Surrogate-model predictions

formula & functional & remark & ideal work of separation (W$_{sep}$) [J/m^2] \\
\hline
tetragonal NbGa$_{3}$(001) grown on hexagonal MgTe(11$\bar{2}$0) & ML-predicted r2SCAN+rVV10 & this method failed a lab check: work of separation & 0.98 \\
hexagonal Nb$_{4}$AlC$_{3}$(0001) grown on hexagonal Ta$_{2}$AlC(0001) & ML-predicted r2SCAN+rVV10 & - & 6.14 \\